These calculated values have been blurred a little, so none is exact

The 1NN complex of the H_i defect with H at an interstitial site in fluorite CaF2 was studied in approximate HSE06, where its E(0/-2) − E_VBM equals 8.45 eV. Within approximate HSE06, a complex of one Mo atom in place of a host W atom and the Se vacancy at nearest-neighbour separation in bulk 2H-WSe2 is found to have a binding energy at E_F = mid-gap of -0.26 eV. The Si-on-B substitution and one Si atom in place of a host B atom on neighbouring sites in bulk hexagonal BN was studied in approximate HSE06, where its binding energy of the +1 complex equals 0.08 eV. A complex of Si occupying one Ge site and substitutional N on the O site at nearest-neighbour separation in rutile GeO2 was studied in approximate HSE06, where its binding energy of the complex formed via N_O(-1) + Si_Ge(0) → N_O–Si_Ge(-1) equals -0.1 eV. Within approximate HSE06, Mg substituting for Cu in Cu2O (Pn-3m) is found to have a transition level above valence band (+1/0) of 1.26 eV. Within approximate HSE06, a single O vacancy next to Li substituting for Ga in beta-Ga2O3 (C2/m) is found to have a binding energy evaluated at the conduction band's bottom of 1.24 eV. A nearest-neighbor pair of P at a Si site and B on the Si site in beta-Si3N4 (P63/m) was studied in approximate HSE06 (remark: some electrons of B_Si–P_Si(-4) may be the host's own; B_Si–P_Si(-4) may not be converged; some electrons of P_Si(-3) may be the host's own), where its binding energy (positive if they attract) (Fermi level at the conduction band's bottom) equals -1.32 eV. Within approximate HSE06, the first-neighbour pair formed by Ga occupying one In site and the Zn_In substitutional defect in bixbyite In2O3 is found to have a transition level below conduction band (0/-1) of 1.79 eV.